Surrogate-model predictions (not simulated directly).

an ML model of a learned potential run on amorphous germanium magnesium oxynitride (Mg/(Ge+Mg) = 0.39, N/(N+O) = 0.23) finished: ρ = 3.62 g/cc
an ML model of a learned potential run on amorphous Si62Ti27Ta11 oxide finished: ρ = 3.07 g/cc
an ML model of a learned potential run on amorphous Ga0.21Te0.15Se0.64 finished: ρ = 4.67 g/cc
an ML model of a learned potential run on amorphous Sb60Y40 oxide finished: ρ = 4.78 g/cc
an ML model of a learned potential run on amorphous Si0.03As0.32Te0.09S0.56 finished: ρ = 3.17 g/cc
an ML model of a learned potential run on amorphous gallium strontium oxynitride (Sr/(Ga+Sr) = 0.04, N/(N+O) = 0.27) finished: ρ = 4.38 g/cc
an ML model of a learned potential run on amorphous Mg0.52Sc0.34Si0.14O1.31 finished: ρ = 3.27 g/cc
an ML model of a learned potential run on amorphous Sb0.38Se0.62 finished: ρ = 5.18 g/cc
an ML model of a learned potential run on amorphous Al72As28 oxynitride with 6% N finished: ρ = 3.31 g/cc
an ML model of a learned potential run on amorphous Si15Ga4Se81 finished: ρ = 3.69 g/cc
an ML model of a learned potential run on amorphous Ga0.14Se0.12S0.74 finished: ρ = 2.60 g/cc
an ML model of a learned potential run on amorphous Sc0.51Si0.49O1.745 finished: ρ = 2.99 g/cc
an ML model of a learned potential run on amorphous titanium aluminum oxynitride (Al/(Ti+Al) = 0.06, N/(N+O) = 0.26) finished: ρ = 4.49 g/cc
an ML model of a learned potential run on amorphous Ge0.33Te0.16Se0.51 finished: ρ = 4.37 g/cc
an ML model of a learned potential run on amorphous Sc0.12Ge0.18As0.26Te0.38Se0.06 finished: ρ = 4.94 g/cc
an ML model of a learned potential run on amorphous Si0.74Mg0.22Ti0.04O1.78 finished: ρ = 2.34 g/cc